ML-r2SCAN meta-GGA gives Ba₈Sr₂YGe₈ in #47 a ΔH_f of -0.67 eV/atom. ML-r²SCAN with hybrid band edges predicts that amorphous Sr0.6Nb0.4O1.6 on Si (remark: a learned potential made the glass; this method failed a lab check) has a conduction band offset (insulator relative to the semiconductor) of 1.04 eV. ML-r²SCAN+rVV10 predicts that a neutral Se vacancy in SrIn2Se4 in Cmcm (Se-rich) has a formation enthalpy of 1.64 eV. ML-HSE06 hybrid DFT predicts that ZnPbO4 in C2/m has a ΔH_f of -0.61 eV/atom. ML-r2SCAN meta-GGA gives La₂MgSc₄Si₂₇Ag₂ in #164 an incompressibility of 91 GPa. ML-r²SCAN+D3 predicts that amorphous Ge₁₃Se₃₉Te₄₈ (remark: a learned potential made the glass) has a predicted gap without tail states of 1.14 eV. ML-HSE06 hybrid DFT gives ordered ZnTe₀.₁₂₅Se₀.₈₇₅ in #115 an ion-clamped dielectric constant of 6.28. ML-r2SCAN meta-GGA gives Zr₄TiGe₄B₂ in #119 an incompressibility of 144 GPa. ML-r2SCAN meta-GGA predicts that the (111) surface of SnTe₂ (tin ditelluride) in #205 (from the bulk band edges) has an ionization energy of 4.37 eV. ML-r²SCAN+rVV10 with HSE06 band edges gives rhombohedral Ga₂O₃(011̄2) with an Ir(110) overlayer (remark: this method failed a lab check) a Schottky barrier height for electrons of 1.49 eV. ML-r2SCAN meta-GGA predicts that PdCu₃/InGaAs₂(001) has an interfacial energy σ of 0.71 J/m2. ML-r²SCAN+rVV10 with HSE06 band edges gives Nb(110) on top of PbF₂(111) (fluorite structure) a Schottky barrier height for electrons of 2.18 eV. ML-r2SCAN meta-GGA predicts that LiV7O16 in Pm has a shear modulus of 42.6 GPa. ML-r2SCAN meta-GGA predicts that a-SiO₂/(Na,Tm)O_x/a-HfO₂ (Na:Tm = 50:50 in the interlayer) (remark: a learned potential made the glass; this method failed a lab check; the HfO2 is largely crystalline) has a V_t shift of -1.033 V. ML-r2SCAN meta-GGA predicts that YPt₅Si₃ in #63 has an intrinsic resistivity at 300 K of 60 uOhm cm. ML-HSE06 + spin-orbit coupling predicts that In0.5625Ga0.4375As/Ga0.5625Al0.4375As on AlAs0.5Sb0.5(001) (remark: this method failed a lab check) has a conduction-band edge of the second layer above that of the first layer of 0.65 eV. ML-r²SCAN+rVV10 with HSE06 band edges predicts that SiC₂N₄(110) with an Al(110) overlayer (remark: this method failed a lab check) has a Schottky barrier height for electrons of 2.52 eV. ML-r2SCAN meta-GGA predicts that the (301̄) surface of Ba₂SrCr₂N₂ in #11 has a WF of 2.52 eV. ML-r2SCAN meta-GGA gives the (001) surface of CeFeSi2 in Cmcm a WF of 3.86 eV. ML-r2SCAN meta-GGA predicts that the neutral nickel vacancy (V(Ni)) in Ba₃ZrMn₂Ni₁₂ in #216 (Ni-rich conditions) has a formation enthalpy of 0.44 eV. ML-HSE06 hybrid DFT gives the (111) surface of Fe(NH₃)₂PO₄ in #14 (from the bulk band edges) an ionization energy of 7.63 eV. ML-r²SCAN+rVV10 gives amorphous 72.6TiO₂–27.4Al₂O₃ (mol%) (remark: a learned potential made the glass) an elastic modulus of 141 GPa. ML-r²SCAN+rVV10 predicts that LaMg₃InAs₄ in #160 has a ΔH_f of -0.87 eV/atom. ML-r2SCAN meta-GGA gives YPd₉Al₂ in #123 a predicted band-gap energy of 0.00 eV.